Sr$_{0.5}$Pb$_{0.5}$Sn$_{0.5}$Ti$_{0.5}$O$_3$/AgNbO$_3$ heterostructure on a (001) K$_{0.5}$Ag$_{0.5}$NbO$_3$ substrate by an ML model of a dielectric-dependent hybrid + SOC (remark: this method failed a lab check) → valence band offset (Sr$_{0.5}$Pb$_{0.5}$Sn$_{0.5}$Ti$_{0.5}$O$_3$ relative to AgNbO$_3$) 0.01 eV
Fe(110)–single-layer Bi$_2$Se$_3$ interface by ML-r2SCAN+rVV10 → unrelaxed W$_{sep}$ 3.61 J/m^2
glassy As$_{45}$S$_{38}$Sb$_{17}$ by an ML model of a learned potential → mass density ρ$_m$ 3.98 g/cm^3
amorphous Ge63B12In4As21 by ML-r2SCAN+rVV10 (remark: a learned potential made the glass) → energy of formation 0.13 eV per atom